Estimates, from a fitted model

Columns: ML-estimated band gap [electron volts]; ML-estimated thermal conductivity κ [W m⁻¹ K⁻¹]; ML-estimated static dielectric constant
PtSeO: 1.02, 9.5, 15.4
H1.92K0.08Hf6O13: 5.38, 3.12, 17.1
CoSi0.2Ge0.8As2: 0.59, 5.5, 23.7
Ho0.8La0.2N: 1.55, 3.85, 60
WFeSc3O9: 2.39, 3.80, 27.9
NiTm2SrO5: 2.58, 2.55, 18.8
ScPd2Se4: 0.51, 2.08, 18.1
Sc2Na6Ge5O16: 5.01, 2.87, 8.6
Bi2BaO4: 3.00, 1.63, 22.9
Ge5Si: 0.89, 17.3, 14.8
La4FeSb2Se0.2S9.8: 1.03, 0.92, 22.8
tetragonal BiSr3ClO4 (space group I4/mcm, no. 140): 3.38, 1.37, 12.7
ZnGdCsO3: 4.60, 1.57, 14.2
PdTbSb: 0.21, 2.16, 18.7
Rb2TbAgBr5.5Cl0.5: 3.84, 0.359, 8.9
Sn0.12Ba0.88O: 3.43, 0.89, 31.6
Sb1.94Nd0.06S3: 1.63, 1.01, 76
AlTi3Cl9O3: 3.31, 1.11, 6.0
Co3Nb2ZnO9: 2.30, 2.16, 18.0
LiBaSbS4: 2.58, 1.14, 10.9
CoBi2Te4: 0.07, 1.28, 60
TlNbS5: 1.61, 1.15, 12.7
In0.02Ga1.98Se3: 2.22, 1.84, 10.6
tetragonal Al2Se5 (space group I4/m, no. 87): 2.14, 1.22, 16.9